Machine-learning estimates, not calculations

CuZn(110) on a HfSiO4(100) (zircon type) substrate
functional: estimated r²SCAN+rVV10
remark: this method failed a lab check: a work of adhesion's change between two substrates
work of separation (WoS): 0.82 J m-2

TaB2(10-11)/ZrNi3(0001) stack
functional: estimated r²SCAN+rVV10
work of interfacial separation: 3.82 J m-2

Ta2Si(211)/Au(111) stack
functional: estimated r²SCAN+rVV10
work of interfacial separation: 3.31 J m-2

LaMg(110)/BeTe(110) stack
functional: estimated r²SCAN+rVV10
remark: this method failed a lab check: work of separation
work of interfacial separation: 1.31 J m-2